In$_{0.0625}$Al$_{0.4375}$Ga$_{0.5}$N/Ga$_{0.375}$Al$_{0.625}$N heterostructure, strained to ZnO (10$\bar{1}$0) / ML-HSE06+SOC (remark: this method failed a lab check) / barrier height for holes going from In$_{0.0625}$Al$_{0.4375}$Ga$_{0.5}$N to Al$_{0.625}$Ga$_{0.375}$N 0.09 eV